Estimates, from a fitted model

ML-estimated volume per atom [Å³]
TiFeBi0.97Sm0.03PbO6: 12.94
CdBiS2I (C2/m): 26.6
NiSmGe2: 18.01
K2BaMg(PO4)2: 13.49
Ni0.5Zn1.5P2O7: 11.17
CoC8H8I2S2N2: 14.53
SeH2NF5: 12.11
Au5InRb3: 28.6
MnF5: 12.90
MnGa3Sr (I4mm): 20.2
AgPH2O2: 12.62
Bi2BrS4Tm (P4/mmm): 24.6
Ni3NdSr4B5O16: 11.44
MnH12SO4 (P-1): 9.32
RbSbS3: 28.8
KCd2LiTe2O7: 15.94
Ca0.8Sr0.2AlF5: 12.67
Al7Fe3Sc3Si5: 14.96
Ru2Ti2Cs: 23.9
Sm0.75Pr0.25: 33.2
Na2H6Sn: 13.06
NaBHC2F3: 12.16
CoLaSe2ClO6 (P-1): 15.54
In2CeKSeTe4: 34.5